Compound, Functional, Mass per unit volume [g/cm³]
Si0.77Mg0.23O1.02N0.5 glass, an ML model of a learned potential, 2.7